This document contains no calculations or measurements, only machine-learned estimates of what each named method would give. Some random noise has been added.

Going by ML-predicted HSE06, the binding energy (> 0 is attractive) for neutral pair from neutral constituents for the Ba_Ge-Na_Ge complex in zinc-blende SiGe (F-43m, cubic, an ordered alloy) should be 2.43 eV.
The segregation energy (negative when the best interface site is more stable than a site inside the semiconductor) for Mg substituting for Si at the interface of SiGe(110) with an overlayer of Lu (remark: an idealized interface), according to ML-predicted r2SCAN, is -1.90 eV.
Within the ML-predicted HSE06 approximation, the attachment energy (one extra neutral interstitial joining a neutral cluster, positive if bound) for the defect in Ge made by adding one Li atom in an interstitial position to a single B3V defect takes the value 2.1 eV.
With exchange and correlation described by ML-predicted HSE06, the binding energy (positive means attraction) for neutral defects for Se on Si's site next to interstitial Pt in diamond cubic Si (Fd-3m) is 0.8 eV.
If ML-predicted HSE06 is used for a Fe$_{\mathrm{i}}$-Br$_{\mathrm{O}}$ pair in rutile (titania), the resulting pair binding energy (positive if bound) for neutral pair from neutral constituents is -0.3 eV.
For the segregation energy per dopant atom for Pd at an interstitial site at the WB/Si(110) interface (remark: an idealized interface), the ML-predicted r2SCAN value is -1.9 eV.
According to ML-predicted HSE06, the total binding energy (energy released on assembling the neutral cluster from isolated neutral defects) for the vacancy-centred BBe3V cluster in diamond-cubic germanium equals about 1.50 eV.
For reference, the ML-predicted HSE06 complex binding energy (isolated defects minus complex) for neutral defects for Nb on Ge's site next to interstitial Cu in diamond-cubic Ge (Fd-3m) is 2.1 eV.
Based on ML-predicted r2SCAN, the relaxed separation work for the In(101)/Ti-ended Ti5Si3(0001) (Mn5Si3 type) boundary decorated with 8.4e14 atoms/cm² of B (remark: not checked against measurements) is estimated at about 1.4 J/m².
In this work, the interface segregation energy for N occupying one Si site at the interface that Si(110) forms with CoSi (remark: an idealized interface) at the ML-predicted r2SCAN level is -1.7 eV.
Method: ML-predicted r2SCAN+rVV10; property: interfacial work of separation; structure: Sb(0001)/Mo-ended SrMoO3(001) (cubic perovskite type) with 8.8 atoms/nm² of H between film and substrate (remark: this method has passed no lab check, and failed one on pairs that react); value: 0.59 J/m².
At the ML-predicted r2SCAN+rVV10 level, the film-substrate work of separation (including relaxation, with the impurity remaining on the surface where it is more stable) for Fe(110) on PtCoO2(11-20) (delafossite type) with Si impurities at 5.2e14 cm⁻² trapped beneath the film (remark: this method has passed no lab check, and failed one on pairs that react) is 3.5 J/m².
What does ML-predicted HSE06 give for the binding energy (positive if they attract) (between neutral defects) of Br_O–Bi_O in zinc oxide (ZnO)? 0.7 eV.
If ML-predicted r2SCAN+rVV10 is used for the Li(110)/B-ended TiB2(0001) (aluminium diboride type) boundary decorated with S at a coverage of 1.11 ML (remark: this method has passed no lab check, and failed one on pairs that react), the resulting relaxed film-substrate work of separation is about 0.4 J/m².
